{"formula": "ZnTe/GaAs1−xSbx (x = 0.9375) interface on GaAs0.1875Sb0.8125(001)", "xc": "ML-HSE06+SOC", "remark": "this method failed a lab check", "conduction band offset (GaAs0.0625Sb0.9375 relative to ZnTe) [eV]": -0.64}
{"formula": "Gd3Ga3SiO11", "sg": "P21", "case": "at 300 kelvin", "xc": "ML-r2SCAN meta-GGA", "κL (isotopically pure) [W/m·K]": 2.44}
{"formula": "silver zinc indium sulfide (AgZn2InS4)", "sg": "I-4", "xc": "ML-r2SCAN meta-GGA", "electron band mass [m₀]": 0.187}
{"formula": "a-Si0.881N0.119:H (16 at.% H, mass density 2.388 g cm⁻³)", "xc": "ML-r2SCAN+rVV10", "remark": "a learned potential made the glass", "elastic modulus (E) [GPa]": 113}
{"formula": "europium ruthenium oxide (Eu2Ru2O7)", "sg": "Fd-3m", "case": "(111) surface plane", "xc": "ML-r2SCAN meta-GGA", "surface energy σ [J m-2]": 1.24}
{"formula": "PbSnO3/SrZr0.75Ti0.25O3 on BiInO3(001)", "xc": "an ML model of a dielectric-dependent hybrid+SOC", "remark": "this method failed a lab check", "valence band offset (PbSnO3 relative to SrZr0.75Ti0.25O3) [eV]": 0.77}
{"formula": "GaN/a-Si0.7Sm0.3O1.13N0.48 interface", "xc": "ML-r2SCAN with hybrid band edges", "remark": "a learned potential made the glass; this method failed a lab check; 4f levels left out", "electron injection barrier [eV]": 2.58}
{"formula": "LaCrPbS2O3", "sg": "Cc", "case": "(11-1) surface", "xc": "ML-r2SCAN meta-GGA", "surface energy σ [J m-2]": 0.66}
{"formula": "Zr-Ta-Pd compound ZrTaPd6", "sg": "P63/mmc", "xc": "ML-r2SCAN meta-GGA", "electron-phonon resistivity at 300 K [micro-ohm cm]": 23.6}
{"formula": "a-In19.7Zn15.9Hf5Sn1.3O58.1", "xc": "ML-r2SCAN+rVV10", "remark": "a learned potential made the glass", "elastic modulus (E) [GPa]": 108}
{"formula": "Ag2Se2O7", "sg": "Imma", "case": "(001) surface", "xc": "ML-r2SCAN meta-GGA", "surface energy σ [J m-2]": 0.30}
{"formula": "NaAgXeO2", "sg": "P21/c", "xc": "ML-r2SCAN meta-GGA", "electron band mass [m₀]": 0.88}
{"formula": "Ni-Rh-Zn compound Ni5Rh4Zn", "sg": "C2/m", "xc": "ML-r2SCAN meta-GGA", "elastic shear modulus [GPa]": 95}
{"formula": "Sc3B4", "sg": "R-3m", "xc": "ML-r2SCAN meta-GGA", "bulk modulus B0 [GPa]": 134}
{"formula": "amorphous germanium-silicon-antimony-selenium-sulfur (27 at.% Ge, 6 at.% Si, 8 at.% Sb, 21 at.% Se and 38 at.% S)", "xc": "ML-r2SCAN+D3", "remark": "a learned potential made the glass", "form. energy [eV per atom]": -0.26}
{"formula": "Ti3Fe4P4", "sg": "Immm", "case": "(011) surface", "xc": "ML-r2SCAN meta-GGA", "work function Φ [eV]": 3.90}
{"formula": "ML InSe in contact with NiSi2(110)", "xc": "ML-r2SCAN+rVV10 with HSE06 band edges", "remark": "this method failed a lab check", "electron injection barrier [eV]": 0.52}
{"formula": "ScAgCdZnTe4", "sg": "R3m", "case": "carriers: electrons", "xc": "ML-HSE06 with spin-orbit coupling where it matters, over all directions", "electron band mass [m₀]": 0.71}
{"formula": "β-(InxGa1−x)2O3 (x = 0.125)/β-Al0.75In0.5Ga0.75O3 interface on β-Al0.5Ga1.5O3(010)", "xc": "an ML model of a dielectric-dependent hybrid+SOC", "remark": "this method failed a lab check", "conduction band offset (β-Al0.75In0.5Ga0.75O3 relative to β-In0.25Ga1.75O3) [eV]": 0.17}
{"formula": "AlF3 (aluminum fluoride)", "sg": "R-3c", "case": "point defect Cd_Al, growth conditions giving the lowest defect formation energy", "xc": "ML-r2SCAN with HSE06 band edges", "remark": "further charges may be stable", "ΔHf (EF = E_VBM + Eg/2) [eV]": 0.49}
{"formula": "amorphous SiO2/HfO2 with a mixed-oxide dipole layer (50% Ge, 50% U)", "xc": "ML-r2SCAN meta-GGA", "remark": "a learned potential made the glass; this method failed a lab check; the HfO2 is largely crystalline", "ΔVT [V]": -0.202}
{"formula": "yttrium magnesium oxide (Y2MgO4)", "sg": "I4/mmm", "case": "O vacancy (Vac_O) diffusion, ion charge: -2, path: the easiest", "xc": "ML-r2SCAN on a learned potential's paths", "migration barrier Em [eV]": 0.55}
{"formula": "La8Ge2Sb4SeS", "sg": "P-6m2", "xc": "ML-r2SCAN+rVV10", "bulk modulus B0 [GPa]": 63}
{"formula": "Bi2Cu2ScCl4Te2", "sg": "I4/mmm", "xc": "ML-r2SCAN+rVV10", "E_f [eV per atom]": -0.96}